Rough figures, taken from calculations and perturbed at random

Q: What does approximate HSE06 give for F on O's site next to Sb on Sn's site in rutile SnO2 (P42/mnm)?
A: The binding energy E_b (E_F at the CBM, positive means attraction) is -0.52 eV.

Q: What does approximate HSE06 give for a complex of Al replacing Sc and N replacing O in bixbyite scandium(III) oxide?
A: The binding energy E_b ((Al_Sc–N_O)[4+] from Al_Sc[0] + N_O[4+], positive means attraction) is 0.67 eV.

Q: What does approximate HSE06 give for a complex of Be replacing Ga and a vacant Ga site in hexagonal gallium(III) nitride (remark: Be_Ga–v_Ga(-4) may not be converged; Be_Ga–v_Ga can rearrange into a lower defect)?
A: The transition level (4-/3-) below E_c is 0.12 eV.

Q: What does approximate HSE06 give for a complex of Ca replacing Zr and Hf replacing Zr in monoclinic zirconium oxide (P21/c) (remark: the host may rearrange around Ca_Zr–Hf_Zr(0); the host may rearrange around Ca_Zr(0))?
A: The binding energy E_b ((Ca_Zr–Hf_Zr)[0] from Ca_Zr[0] + Hf_Zr[0], positive means attraction) is 0.08 eV.

Task: estimate the approximate HSE06 result for a complex of Mg replacing Hf and W replacing Hf in ordered Hf0.5Zr0.5O2 (Pc) (ordered mixed crystal).
Answer: binding energy E_b ((Mg_Hf–W_Hf)[-] from Mg_Hf[2-] + W_Hf[+], positive means attraction) 0.74 eV

Task: estimate the approximate HSE06 result for F on O's site next to a vacancy of Hf in HfSiO4 (I41/amd).
Answer: binding energy E_b (neutral pair from neutral constituents, positive means attraction) 6.21 eV

Task: estimate the approximate HSE06 result for a complex of B replacing Al and Si replacing Al in wurtzite aluminum nitride.
Answer: binding energy E_b (neutral pair from neutral constituents, positive means attraction) 0.95 eV

Q: What does approximate HSE06 give for a complex of C replacing Al and Y replacing Al in α-aluminium oxide (R-3c) (remark: C_Al–Y_Al(-4) has rearranged away from the named sites; the host may rearrange around C_Al–Y_Al(-4); C_Al–Y_Al(-5) can rearrange into a lower defect; C_Al–Y_Al(-5) has rearranged away from the named sites; the host may rearrange around C_Al–Y_Al(-5); C_Al–Y_Al(-5) may not be converged)?
A: The transition level (5-/4-) above E_v is 6.32 eV.

Q: What does approximate HSE06 give for Mg on Hf's site next to Sc on Hf's site in monoclinic HfO2 (P21/c) (remark: the host may rearrange around Mg_Hf(+1))?
A: The binding energy E_b ((Mg_Hf–Sc_Hf)[0] from Mg_Hf[+] + Sc_Hf[-], positive means attraction) is 0.27 eV.

Q: What does approximate HSE06 give for a complex of Ga replacing Si and P replacing C in 4H-silicon carbide (remark: at or just beyond a band edge in HSE06)?
A: The donor level (0/+) above E_v is 0.14 eV.

Task: estimate the approximate r2SCAN result for Br migration by the interstitial mechanism in La2O3 (P-3m1) (hexagonal, charge +1).
Answer: migration energy in the (0 0 1) plane 2.74 eV

Task: estimate the approximate r2SCAN result for Ar_i migration in zinc blende aluminum arsenide (charge state 0).
Answer: migration barrier for 3D percolation 1.25 eV

Q: What does approximate r2SCAN give for vacancy-mediated N diffusion on the S sublattice in zinc blende ZnS (charge state +1)?
A: The migration barrier for 3D percolation is 2.6 eV.

Task: estimate the approximate HSE06 result for a complex of C replacing O and Zr replacing Si in alpha-quartz silicon dioxide (remark: C_O–Zr_Si(+4) has rearranged away from the named sites; C_O–Zr_Si(+4) may not be converged; the host may rearrange around C_O–Zr_Si(+4); a lower state of C_O–Zr_Si(+4) may be missing).
Answer: binding energy E_b ((C_O–Zr_Si)[4+] from C_O[2+] + Zr_Si[0] + 2 h⁺, positive means attraction) 2.48 eV

Task: estimate the approximate HSE06 result for a complex of Cl replacing O and Mg replacing Cu in cuprite (dicopper oxide) (remark: Cl_O–Mg_Cu(0) can rearrange into a lower defect; Cl_O–Mg_Cu can rearrange into a lower defect; the host may rearrange around Cl_O(-1)).
Answer: binding energy E_b ((Cl_O–Mg_Cu)[0] from Cl_O[-] + Mg_Cu[+], positive means attraction) 0.5 eV

Q: What does approximate HSE06 give for Al on Ge's site next to Sb on Ge's site in diamond-cubic Ge (Fd-3m)?
A: The binding energy E_b (neutral pair from neutral constituents, positive means attraction) is 1.17 eV.

Task: estimate the approximate HSE06 result for a complex of N replacing O and P replacing Si in ZrSiO4 (zirconium orthosilicate) (I41/amd).
Answer: binding energy E_b ((N_O–P_Si)[2+] from N_O[+] + P_Si[+], positive means attraction) -0.1 eV

Q: What does approximate r2SCAN give for vacancy-mediated As diffusion on the N sublattice in WC-type tantalum mononitride?
A: The migration energy in the (0 0 1) plane is 5.31 eV.

Q: What does approximate HSE06 give for a complex of Cl replacing Se and a vacant Se site in zinc blende ZnSe (remark: the host may rearrange around Cl_Se–v_Se(+1))?
A: The transition level (+/3+) above E_v is 1.28 eV.

Task: estimate the approximate r2SCAN result for Ti migration by the vacancy mechanism in ZrN (Fm-3m) (rock-salt, on Zr's site, paired with a vacancy of Zr) (remark: The lowest form has the vacancy as far from the guest as the definition allows, so they may repel, and be kept together only by the definition).
Answer: migration barrier for 3D percolation 4.3 eV

Task: estimate the approximate HSE06 result for P on Si's site next to interstitial H in diamond cubic Si (Fd-3m).
Answer: transition level (0/2+) above E_v -0.06 eV

Task: estimate the approximate HSE06 result for a complex of N replacing O and N replacing O in rutile germanium oxide.
Answer: binding energy E_b (neutral pair from neutral constituents, positive means attraction) -0.01 eV

Task: estimate the approximate HSE06 result for Co_i migration in diamond-cubic carbon (charge state +1, unpaired electrons: 2).
Answer: migration barrier for 3D percolation 1.08 eV

Q: What does approximate HSE06 give for a complex of S replacing O and a vacant Zn site in wurtzite zinc(II) oxide (P63mc) (remark: S_O–v_Zn(+4) can rearrange into a lower defect; S_O–v_Zn(+4) may not be converged; S_O–v_Zn can rearrange into a lower defect; the host may rearrange around S_O(+2))?
A: The binding energy E_b ((S_O–Va_Zn)[4+] from S_O[2+] + Va_Zn[+] + h⁺, positive means attraction) is 5.75 eV.

Task: estimate the approximate r2SCAN result for N_i migration in zinc blende indium(III) phosphide (charge state 0, unpaired electrons: 1) (remark: In r2SCAN, at the highest saddle, a mostly filled level lies 0.20 eV above the host's conduction edge, so with that method's gap the defect may not hold this charge there).
Answer: migration barrier for 3D percolation 1.02 eV

Task: estimate the approximate HSE06 result for a complex of Li replacing Zn and a vacant In site in InGaZnO4 (IGZO) (P2/m) (ordered mixed crystal) (remark: Li_Zn–v_In(+1) can rearrange into a lower defect; the host may rearrange around Li_Zn–v_In(+1); a lower state of Li_Zn–v_In(+1) may be missing; Li_Zn–v_In can rearrange into a lower defect; the host may rearrange around v_In(0)).
Answer: binding energy E_b ((Li_Zn–Va_In)[+] from Li_Zn[+] + Va_In[0], positive means attraction) 1.07 eV

Task: estimate the approximate HSE06 result for a complex of N replacing O and a vacant Y site in cubic yttrium(III) oxide (Ia-3).
Answer: binding energy E_b (neutral pair from neutral constituents, positive means attraction) 4.39 eV

Task: estimate the approximate HSE06 result for a complex of antisite Ga on the As sublattice and a vacant As site in zinc blende gallium(III) arsenide (F-43m) (remark: Ga_As–v_As(-3) can rearrange into a lower defect; Ga_As–v_As can rearrange into a lower defect).
Answer: transition level (3-/-) above E_v 1.34 eV

Q: What does approximate HSE06 give for a complex of P replacing Si and antisite Si on the N sublattice in beta-silicon nitride (remark: P_Si–Si_N(+2) can rearrange into a lower defect; the host may rearrange around P_Si–Si_N(+2); P_Si–Si_N(0) can rearrange into a lower defect; P_Si–Si_N can rearrange into a lower defect)?
A: The transition level (0/2+) above E_v is 2.14 eV.

Task: estimate the approximate HSE06 result for In on Ga's site next to S on O's site in beta-Ga2O3 (C2/m) (remark: In_Ga–S_O(+4) may not be converged; S_O(+4) may not be converged; the host may rearrange around S_O(+4)).
Answer: binding energy E_b (Fermi level at the host's own trapped hole's level, positive means attraction) -0.01 eV

Task: estimate the approximate r2SCAN result for Hf migration by the interstitial mechanism in BN (P63/mmc) (hexagonal, charge +2, unpaired electrons: 2).
Answer: migration energy in the (0 0 1) plane 0.76 eV